La$_{2}$Cu$_{2}$Te$_{3}$Se (space group C2) by ML-HSE06+D3 -> formation energy -1.27 eV per atom
BiMg$_{3}$O$_{6}$ (space group R-3) by ML-r2SCAN -> formation energy -1.96 eV per atom
Cs3ZnBr5 (space group I4/mcm) by ML-r2SCAN -> formation energy -1.76 eV per atom
Bi$_{3}$Au (space group Pm) by ML-r2SCAN+rVV10 -> formation energy 0.03 eV per atom
W$_{2}$Fe$_{2}$O$_{9}$ (space group P-3m1) by ML-r2SCAN -> formation energy -1.95 eV per atom
Mn$_{3}$As (space group Cmcm) by ML-r2SCAN -> formation energy -0.30 eV per atom
SnTaCo$_{2}$ (space group P6$_{3}$/mmc) by ML-r2SCAN -> formation energy -0.03 eV per atom
Zn$_{3}$Sr$_{5}$O (space group P6$_{3}$22) by ML-r2SCAN+rVV10 -> formation energy -0.73 eV per atom
ZrU$_{2}$ZnC (space group P4/mmm, tetragonal) by ML-r2SCAN -> formation energy -0.22 eV per atom
Re$_{8}$BaCsO$_{24}$ (space group Im-3m) by ML-r2SCAN -> formation energy -1.86 eV per atom
CaSrAsI (space group R3m) by ML-r2SCAN+rVV10 -> formation energy -1.68 eV per atom
Sr$_{2}$Cu$_{4}$Ni$_{7}$P$_{4}$Ru$_{2}$ (space group I-4m2) by ML-r2SCAN -> formation energy -0.45 eV per atom